Calculated results with some random noise added

According to approximate r2SCAN, Mo interstitial migration in Al2O3 (R-3c, rhombohedral) (corundum, doubly positive, unpaired electrons: 2) (remark: 1 of the search's elastic bands or relaxations gave no result, which could hide a lower path) has a migration energy (E_m) parallel to [0 0 1] of 3.31 eV.
According to approximate HSE06, a Li_Ga-Cd_Ga pair in GaN has a pair binding energy (Fermi energy at the conduction band edge, energy released on pairing) of -0.52 eV.
At the approximate r2SCAN level, C interstitial migration in BN (P63/mmc, hexagonal) (hexagonal, doubly negative) shows an E_m in the (0 0 1) plane of 0.95 eV.
At the approximate HSE06 level, a V_O-V_O pair in HfSiO4 (I41/amd, tetragonal) shows a pair binding energy (V_O× + V_O• → (V_O-V_O)•, energy released on pairing) of 0.95 eV.
At the approximate HSE06 level, Cl on C's site next to N on C's site in 4H-SiC (P63mc) (remark: Cl_C–N_C(+4) may not be converged) shows a pair binding energy (Cl_C••• + N_C• → (Cl_C-N_C)••••, energy released on pairing) of -1.3 eV.
According to approximate HSE06, Ti on Hf's site next to a vacancy of Hf in HfO2 (Pca21) (remark: Ti_Hf–v_Hf(+2) can rearrange into a lower defect; the host may rearrange around Ti_Hf–v_Hf(+2); Ti_Hf–v_Hf can rearrange into a lower defect; the host may rearrange around Ti_Hf(+2); v_Hf(0) can rearrange into a lower defect; the host may rearrange around v_Hf(0); v_Hf can rearrange into a lower defect) has a pair binding energy (Ti_Hf•• + V_Hf× → (Ti_Hf-V_Hf)••, energy released on pairing) of 0.35 eV.
At the approximate HSE06 level, a Ta_Hf-Al_Hf pair in ordered Hf0.5Zr0.5O2 (Pc, monoclinic) (ordered mixed crystal) shows a pair binding energy (Fermi energy at mid-gap, energy released on pairing) of 0.67 eV.